Machine-learning estimates, not calculations

gallium(III) arsenide (GaAs), Cu_Ga–K_Ga by estimated HSE => binding energy (positive if they attract) (Cu_Ga(0) + K_Ga(0) → Cu_Ga–K_Ga(0)) 0.66 eV